An isolated Sn impurity in Au (No. 225) was studied in ML-r²SCAN, where its solution energy relative to the elemental solute equals 0.1 eV.

Within ML-HSE06, on the structure from r2SCAN, PbV2O6 (P-3m1) is found to have an electronic contribution to the relative permittivity at the HSE06 level of 5.1.

Zr3N4 (No. 166) (at 300 K) was studied in ML-r²SCAN, where its isotopically pure lattice thermal conductivity equals 5 W/m·K.

Within ML-r²SCAN, Pd3Cd (No. 139) is found to have a bulk elastic modulus of 156 GPa.

Within ML-r2SCAN+rVV10 with HSE06 band edges, F-43m BeSe(110) on Fm-3m SrS(100) is found to have a valence band step from SrS to BeSe of -0.1 eV.

a hexagonal CdSe(0001)A/SnF3(111) stack was studied in ML-r2SCAN+rVV10 (remark: this method failed a lab check), where its work per unit area to separate the interface into two free surfaces equals 0.5 J/m^2.

Within ML-r2SCAN+rVV10 with HSE06 band edges, a praseodymium-for-barium substitution (Pr(Ba)) in BaB2Se4 (No. 9) (remark: further charges may be stable; 4f levels left out) is found to have a (0/+) CTL above the VBM of 2.1 eV.

Within ML-r2SCAN+rVV10 with HSE06 band edges, S vacancy in GaInS3 (Pnma) (in the growth that favours it most) (remark: further charges may be stable) is found to have a defect formation energy with EF halfway between the VBM and CBM of 1.3 eV.

Within ML-r2SCAN+rVV10, silicon aluminum calcium oxide glass (Al/(Si+Al+Ca) = 0.37, Ca/(Si+Al+Ca) = 0.19) (remark: a learned potential made the glass) is found to have a Young's modulus of 82 GPa.

Within ML-r²SCAN, V2Co3Mg2 (No. 166) is found to have a predicted band gap of 0.0 eV.

Within ML-HSE, NaCoU2Se4 (No. 2) is found to have a predicted band gap of 0.3 eV.

Te-Si-As glass (15 at.% Si and 12 at.% As, balance Te) was studied in ML-r2SCAN+rVV10 (remark: a learned potential made the glass), where its Young's modulus equals 18 GPa.